# Output of a DFT surrogate for materials that may not exist (not first-principles results)

1. interface between HfMo$_2$ and InP (001): ML-r2SCAN with HSE06 band edges (remark: this method failed a lab check) E$_c$ − E$_F$ at the interface 0.31 eV